# Output of a DFT surrogate for materials that may not exist

[ML-r²SCAN+U] BaCaMn2O6 (P6_3/mmc): formation energy from the elements = -2.52 eV per atom
[ML-r²SCAN+rVV10 with HSE06 band edges] Au(001) on AlF3(11−20) (rhombohedral trifluoride structure): Φ_Bn = 1.99 eV
[ML-r²SCAN+rVV10] (001)-oriented HfZr9Ti2Ni6 surface (P4mm): surface energy σ = 2.03 J/m2
[ML-r2SCAN] Cu, isolated Sc impurity: heat of solution with respect to the pure elemental solute = 0.03 eV
[ML-HSE06] Cu2SnIn2Se5 (Cm): formation energy from the elements = -0.50 eV per atom
[ML-HSE06+SOC] In0.1875Ga0.8125P/In0.125Ga0.875P on GaAs(001) (remark: this method failed a lab check): conduction band offset of In0.125Ga0.875P with respect to In0.1875Ga0.8125P = -0.06 eV
[ML-r²SCAN+rVV10] a-As0.16Te0.77S0.07 (remark: a learned potential made the glass): density = 5.43 g/cm^3
[ML-r2SCAN] Ba2Pd2Sn (Fdd2): ħω_p (r²SCAN) = 0.80 eV
[ML-HSE06] Li4V3AsO12 (Pmmm): predicted E_gap = 3.76 eV
[ML-r2SCAN] ZrWO4 (Cmcm): ħω_p (r²SCAN) = 1.81 eV
[ML-HSE06] amorphous Ge54As25Se21 (remark: a learned potential made the glass): predicted band gap excluding tail states = 1.54 eV
[ML-r²SCAN+rVV10] Zn(0001)/Zr-terminated CaZrO3(010) stack (remark: this method failed a lab check): ideal work of separation (W_sep) = 0.79 J/m2